Compound  Symmetry  System  Functional  Result
Hf3Al2V3Cu3Rh3  Cm  -  ML-r2SCAN  predicted band gap with SOC 0.01 eV
Ca8Fe5B3O20  P1  -  ML-r²SCAN+U  transverse acoustic velocity 3.97 km/s
ordered Cs1.5Rb1.5NbTe4  R3  calculated at 300 K  ML-r2SCAN  κ_lat (c axis) 0.310 W/m·K
Li2Cu2P3O11  P212121  -  ML-r²SCAN shifted to the HSE06 gap  refractive index along the c axis at 589 nm 1.73
Fe2MnGa  Cmcm  -  ML-r2SCAN  unscreened free-carrier plasma energy ħω_p 4.80 eV
Be2OCl3  Imma  -  ML-r²SCAN+U  compressional wave velocity 4.55 km/s
TmPdAl4  I4_1/amd  -  ML-r2SCAN  density of states at the Fermi energy 0.268 per eV per atom
Zr2AgPdCu2Al2  P-4m2  -  ML-r2SCAN  interband contribution to ε_2 at 0.75 eV 18.9
Ba2Mg3MnCo2Rh2  Cmc2_1  -  ML-r2SCAN  interband contribution to ε_2 at 0.5 eV 50
Sr2Ca4La2NdAl8  R-3m  -  ML-r2SCAN  wavelength of the reflectance dip 570 nm
La2Pt3AgIn4  P-4m2  -  ML-r2SCAN  interband contribution to ε_2 at 5 eV 6.94
La36Bi7TeRu14Rh  Pm  -  ML-r2SCAN  optical absorption per unit volume of a small spherical particle in water between 400 and 700 nm 13.1 μm²/μm³